ML-HSE06 predicts that orthorhombic LiFeCl₄ [Pnma] has a high-frequency dielectric constant ε∞ of 3.02. ML-r²SCAN predicts that tetragonal BaAgCuSnS₄ [I4̄] has a high-frequency dielectric constant ε∞ (r2SCAN) of 6.80. ML-r²SCAN gives monoclinic HZO [Pc] a high-frequency dielectric constant ε∞ of 4.84. ML-HSE06 gives monoclinic PdCrF₅ [C2/m] a high-frequency dielectric constant ε∞ of 3.01. ML-r²SCANh predicts that monoclinic ZnZrNb₂O₈ [P2] has a high-frequency dielectric constant ε∞ of 4.82. ML-HSE06 predicts that BiCF7 [P42/mcm] has a high-frequency dielectric constant ε∞ of 2.34. ML-r²SCAN predicts that triclinic Li₂Mg₃BeIn₂Te₈ [P1] has a high-frequency dielectric constant ε∞ (r2SCAN) of 6.02. ML-r²SCAN and r²SCAN+rVV10 predicts that CuH10Ge10W2O2I [Pc] has a high-frequency dielectric constant ε∞ of 8.3. ML-HSE06 gives monoclinic Ba₃Ag₂S₄ [C2/m] a high-frequency dielectric constant ε∞ of 5.35. ML-HSE06 gives C8H3BrO4Zn [P21/c] a high-frequency dielectric constant ε∞ of 2.94. ML-r²SCAN+U and HSE06 predicts that monoclinic CaLaCrTiO₆ [Pc] has a high-frequency dielectric constant ε∞ of 4.95. ML-HSE06 gives TiMnCoSi [F-43m] a high-frequency dielectric constant ε∞ of 21.4. ML-HSE06 predicts that Hg3Mo2O9 [P21/m] has a high-frequency dielectric constant ε∞ of 3.69. ML-HSE06 predicts that orthorhombic TlGdHgSe₃ [Cmcm] has a high-frequency dielectric constant ε∞ of 7.81. ML-HSE06 predicts that orthorhombic Ba₄Ca₂In₃F₂₁ [Pbcn] has a high-frequency dielectric constant ε∞ of 2.26. ML-r²SCAN and r²SCAN+rVV10 gives monoclinic NaTl₂US₄ [P2/m] a high-frequency dielectric constant ε∞ of 7.08. ML-r²SCAN gives monoclinic Pb₂S₅ [C2] a high-frequency dielectric constant ε∞ (r2SCAN) of 9.9. ML-HSE06 predicts that tetragonal GaCrO₄ [I4₁/a] has a high-frequency dielectric constant ε∞ of 5.25. ML-r²SCAN gives triclinic Li₅YSb₂Se₄O₁₇ [P1̄] a high-frequency dielectric constant ε∞ (r2SCAN) of 3.30. ML-r²SCAN gives orthorhombic CdIn₂SiN₄ [Pmn2₁] a high-frequency dielectric constant ε∞ (r2SCAN) of 6.17. ML-r²SCAN predicts that Na3SrMnN3 [R-3] has a high-frequency dielectric constant ε∞ of 5.35. ML-HSE06 predicts that tetragonal Na₃GaH₅ [P4/mbm] has a high-frequency dielectric constant ε∞ of 3.28. ML-HSE06, on the structure from r²SCAN predicts that monoclinic MnSnSi₂O₆ [C2/c] has a high-frequency dielectric constant ε∞ of 3.35. ML-HSE06 gives monoclinic InGaMoO₆ [P2₁] a high-frequency dielectric constant ε∞ of 4.88.